# Learned estimates of DFT results for real and hypothetical materials (not first-principles results)

ML-r²SCAN run on AlNbO3 (P321) finished: hole mass = 1.09 m_e
ML-r²SCAN run on Nb9Zn9Pd2Rh4 (Amm2) finished: predicted band gap = 0.00 eV
ML-r²SCAN run on ordered Ba0.25Ca0.75AlH5(011) (Immm) finished: surface energy = 0.40 J/m2
ML-r2SCAN+rVV10 run on LiBiS2 (P6322) finished: formation energy = -0.82 eV/atom
ML-r²SCAN run on UReO6(011) (Pm) finished: surface energy = 0.44 J/m2
ML-r²SCAN run on Co2PbGe (C2/m) finished: mean linear thermal expansion at 300 K = 15.6 ppm/K
ML-r2SCAN+rVV10 with HSE06 band edges run on Cr(110) on SnO2(101) (rutile structure) finished: electron barrier = -0.37 eV
ML-r²SCAN run on Sn2Li2HfSe5 (C2/m) (remark: without LO-TO splitting) finished: highest zone-center phonon frequency = 286 cm-1
ML-r²SCAN run on MnGaS3 (Pnma) (remark: without LO-TO splitting) finished: highest zone-center phonon frequency = 383 cm-1
ML-r2SCAN with HSE06 band edges run on Hf2Ga on GaN(0001) (remark: this method failed a lab check) finished: electron barrier = 0.52 eV
ML-r²SCAN run on Be2OSe (P-4) finished: shear modulus = 84 GPa
ML-r2SCAN with HSE06 band edges run on BaO (P6_3/mmc), N_O (remark: further charges may be stable) finished: transition level above valence band (+1/0) = 1.09 eV
ML-r2SCAN+U run on Gd2CrSbO7 (Imma) finished: shear modulus = 105 GPa
ML-r²SCAN run on ZnBi10O16 (R3m), at 300 K finished: isotopically pure lattice thermal conductivity = 1.04 W/(m K)
ML-r²SCAN run on amorphous Ti88Ge12 oxide (remark: a learned potential made the glass) finished: static dielectric constant = 26.4
ML-r2SCAN+rVV10 run on amorphous Sb80Zr20 oxynitride with 48% N (remark: a learned potential made the glass) finished: density = 5.80 g/cm³
ML-r²SCAN run on CaY2SnAs (P4/mmm) finished: shear modulus = 39.4 GPa
ML-r²SCAN run on osmium diboride in contact with boron phosphide (001) finished: interface energy = 1.85 J/m²
ML-r²SCAN run on CdBe3S4(113) (Pmc2_1) finished: ionization energy = 6.50 eV
ML-r2SCAN with HSE06 band edges run on ZnSnO3 (R3c), Se_Sn, in the growth that favours it most (remark: further charges may be stable) finished: formation energy with Fermi level in mid gap = 0.72 eV
ML-r2SCAN+rVV10 run on monolayer BiOBr on Ti2CCl2 finished: unrelaxed work of separation = 0.23 J/m²
ML-r²SCAN run on Sc2Mo3O12 (Pba2), at 300 K finished: isotopically pure lattice thermal conductivity = 1.09 W/(m K)
ML-r2SCAN+D3 run on As28Sb7Te52Se13 glass (at.%) (remark: a learned potential made the glass) finished: predicted gap without tail states = 1.05 eV
ML-r²SCAN run on HScO2 (R-3m), V_O^{0}, O-rich finished: formation energy = 4.71 eV